Within an ML model of a dielectric-dependent hybrid+SOC, PbSnO3/Ba0.5Pb0.5Zr0.75Hf0.25O3 on Ba0.5Pb0.5ZrO3(001) (remark: this method failed a lab check) is found to have a conduction-band offset (Ba0.5Pb0.5Zr0.75Hf0.25O3 minus PbSnO3) of 1.5 eV.

Within ML-HSE06+SOC, In0.0625Al0.9375As/In0.875Ga0.125As on InP(001) (remark: this method failed a lab check) is found to have a valence-band offset (In0.0625Al0.9375As minus In0.875Ga0.125As) of -0.5 eV.

Within ML-r²SCAN, Y3GaC [Pm-3m, #221] is found to have an electrical resistivity at 300 K of 82 μΩ cm.

Within ML-RPBE, the Mg2TeS (103) surface [P4/nmm, #129] is found to have a N adsorption energy (RPBE) of 1.5 eV.

KNb2Cl11 [P-1, #2] was studied in ML-HSE, where its predicted band gap equals 3.3 eV.

Within an ML model of a learned potential, non-crystalline As32Se58Si10 is found to have a density ρ of 3.9 g/cc.

Within ML-r²SCAN, NiGa35N36 [P3m1] is found to have a B_0 of 197 GPa.

Within ML-r²SCAN, crystalline IrTc on amorphous Al2O3 with 2 O/nm² between them (remark: a learned potential made the glass) is found to have a work of separation W_sep without relaxation of 1.7 J m-2.

Within ML-r²SCAN, the TaRu7 (113) surface [P4/mmm, #123] is found to have a WF of 4.7 eV.

Within ML-HSEsol, Mg2Cd4InHg2Te8S [I-42m, #121] is found to have an ion-clamped dielectric constant of 7.5.

Y2Mn2O5 [Pnnm, #58] was studied in ML-r²SCAN+U, where its B_0 equals 127 GPa.

the tetragonal Bi2O2Se(103)/hexagonal Pd2B(0001) interface, coincidence cell 2 was studied in ML-r²SCAN+rVV10 (remark: this method failed a lab check), where its work of separation per unit area equals 1.6 J m-2.

Al3O5 [P-1, #2] was studied in ML-r²SCAN (remark: without LO-TO splitting), where its highest optical phonon frequency at Γ equals 979 cm-1.

a Cu3Ga gate on amorphous HfO2 was studied in ML-r²SCAN (remark: a learned potential made the glass; this method failed a lab check), where its effective metal work function equals 4.0 eV.

Within ML-r²SCAN+rVV10, Cmcm NbB(001) on P4/nmm LaSF(001) (remark: this method failed a lab check) is found to have a work of separation per unit area of 1.5 J m-2.

Cr2AlSi3 [P4mm, #99] was studied in ML-r²SCAN, where its B_0 equals 193 GPa.

Within ML-r²SCAN with HSE06's shift, amorphous Zr69Ba17Si14 oxynitride with 42% N (remark: a learned potential made the glass; this method failed a lab check) is found to have a predicted Tauc band gap of 3.3 eV.

Within ML-r²SCAN+rVV10, non-crystalline Ga0.62Zn0.26W0.12O1.55 (remark: a learned potential made the glass) is found to have a density ρ of 5.5 g/cc.

Within ML-r²SCAN+rVV10 with HSE06 band edges, rhombohedral MgPSe3(0001) on tetragonal La2Pd2O5(110) is found to have a valence-band offset (MgPSe3 minus La2Pd2O5) of -1.4 eV.

Fm-3m SrF2(111) on Pnnm OsSb2(101), fit 2 was studied in ML-r²SCAN+rVV10 with HSE06 band edges, where its valence-band offset (SrF2 minus OsSb2) equals -5.2 eV.

Within ML-r²SCAN+rVV10, Ni(111) on ZrSi2(001) (C49 structure) (remark: this method failed a lab check) is found to have an interface separation energy of 4.0 J m-2.

Na4Li2In3Ga3Te12 [Cmc21, #36] (for T = 300 K) was studied in ML-r²SCAN+rVV10, where its phonon thermal conductivity of the isotopically pure crystal equals 0.5 W/(m·K).

Ag in dilute solid solution in Ir [Fm-3m, #225] was studied in ML-r²SCAN, where its E_sol relative to the pure solute element equals 1.6 eV.

Within ML-r²SCAN+rVV10, NaCuGa2O4 [I-4] is found to have an effective mass of holes of 7 m₀.